# Predictions of a model fitted to DFT for possibly hypothetical materials (not calculations)

At the ML-r2SCAN level, Ti<sub>2</sub>NiAu<sub>6</sub> (C2/m) shows an absorption of a small sphere in water (400 to 700 nm) of 11 μm²/μm³. According to ML-r2SCAN, Fe<sub>3</sub>Mg<sub>3</sub>Au<sub>2</sub>Ga (P-3m1) has an absorption of a small sphere in water (400 to 700 nm) of 18 μm²/μm³. According to ML-r2SCAN, Pd<sub>8</sub>MoGe<sub>2</sub> (Fmmm) has an absorption of a small sphere in water (400 to 700 nm) of 13 μm²/μm³. At the ML-r2SCAN level, Rh<sub>4</sub>AgIn<sub>5</sub> (P4/mmm) shows an absorption of a small sphere in water (400 to 700 nm) of 21 μm²/μm³. At the ML-r2SCAN level, Ti<sub>3</sub>Re<sub>9</sub>Si<sub>3</sub>Sb (C2/m) shows an absorption of a small sphere in water (400 to 700 nm) of 8.2 μm²/μm³. According to ML-r2SCAN, Co<sub>2</sub>Zn (Cmcm) has an absorption of a small sphere in water (400 to 700 nm) of 17 μm²/μm³. According to ML-r2SCAN, La<sub>8</sub>PbGe<sub>5</sub> (I-4) has an absorption of a small sphere in water (400 to 700 nm) of 15 μm²/μm³. According to ML-r2SCAN, Sc6MgSn (P4/mmm) has an absorption of a small sphere in water (400 to 700 nm) of 23 μm²/μm³. According to ML-r2SCAN, Y<sub>2</sub>Pd<sub>2</sub>Ag (P4/mbm) has an absorption of a small sphere in water (400 to 700 nm) of 23 μm²/μm³. At the ML-r2SCAN level, ScNi4Rh5 (P4/mmm) shows an absorption of a small sphere in water (400 to 700 nm) of 12 μm²/μm³. At the ML-r2SCAN level, SrInIrGe<sub>2</sub> (I-4m2) shows an absorption of a small sphere in water (400 to 700 nm) of 14 μm²/μm³. According to ML-r2SCAN, CaCo<sub>4</sub>Ge<sub>2</sub> (P4<sub>2</sub>/mnm) has an absorption of a small sphere in water (400 to 700 nm) of 18 μm²/μm³. According to ML-r2SCAN, Sr3Ca4Y4 (Immm) has an absorption of a small sphere in water (400 to 700 nm) of 46 μm²/μm³. At the ML-r2SCAN level, In<sub>2</sub>CaGe (P4/mmm) shows an absorption of a small sphere in water (400 to 700 nm) of 13 μm²/μm³. At the ML-r2SCAN level, Sr2NiZn (P4/mmm) shows an absorption of a small sphere in water (400 to 700 nm) of 33 μm²/μm³. At the ML-r2SCAN level, Ba<sub>5</sub>Cu<sub>3</sub> (I4/mcm) shows an absorption of a small sphere in water (400 to 700 nm) of 36 μm²/μm³. According to ML-r2SCAN, BaCa<sub>2</sub>Zr (P4/mmm) has an absorption of a small sphere in water (400 to 700 nm) of 36 μm²/μm³. At the ML-r2SCAN level, YPt7Pd2 (I4/mmm) shows an absorption of a small sphere in water (400 to 700 nm) of 14 μm²/μm³. At the ML-r2SCAN level, TiCoPdSn (I-4m2) shows an absorption of a small sphere in water (400 to 700 nm) of 11 μm²/μm³. At the ML-r2SCAN+rVV10 level, Li<sub>3</sub>IrPt<sub>4</sub> (P3m1) shows an absorption of a small sphere in water (400 to 700 nm) of 18 μm²/μm³. According to ML-r2SCAN, Zr4In4Ga4IrPd3 (Cmce) has an absorption of a small sphere in water (400 to 700 nm) of 13 μm²/μm³. According to ML-r2SCAN, Sc2Hf3Ir (R-3m) has an absorption of a small sphere in water (400 to 700 nm) of 16 μm²/μm³. According to ML-r2SCAN, Ca2Ga2CuGe2Pd2 (Fm-3m) has an absorption of a small sphere in water (400 to 700 nm) of 22 μm²/μm³. According to ML-r2SCAN, Pd<sub>2</sub>Ca<sub>4</sub>Bi<sub>3</sub> (C2/m) has an absorption of a small sphere in water (400 to 700 nm) of 15 μm²/μm³. According to ML-r2SCAN, Zr<sub>6</sub>In<sub>5</sub>Ni (Immm) has an absorption of a small sphere in water (400 to 700 nm) of 14 μm²/μm³. At the ML-r2SCAN+rVV10 level, La<sub>3</sub>Hf<sub>2</sub>Au<sub>4</sub> (C2/m) shows an absorption of a small sphere in water (400 to 700 nm) of 22 μm²/μm³. At the ML-r2SCAN level, Al<sub>8</sub>ZnFeRh<sub>10</sub> (P-3m1) shows an absorption of a small sphere in water (400 to 700 nm) of 15 μm²/μm³. At the ML-r2SCAN level, BaIr<sub>2</sub>Sn<sub>9</sub> (P6/mmm) shows an absorption of a small sphere in water (400 to 700 nm) of 11 μm²/μm³. According to ML-r2SCAN, Ti<sub>6</sub>LiTe<sub>2</sub> (P-62m) has an absorption of a small sphere in water (400 to 700 nm) of 14 μm²/μm³. At the ML-r2SCAN level, WPd12In3 (P4/mmm) shows an absorption of a small sphere in water (400 to 700 nm) of 13 μm²/μm³. At the ML-r2SCAN level, SrMg<sub>3</sub>Ag (P2<sub>1</sub>/m) shows an absorption of a small sphere in water (400 to 700 nm) of 20 μm²/μm³. At the ML-r2SCAN+rVV10 level, La<sub>2</sub>Zn<sub>4</sub>Bi<sub>3</sub>Sb (P-4m2) shows an absorption of a small sphere in water (400 to 700 nm) of 11 μm²/μm³.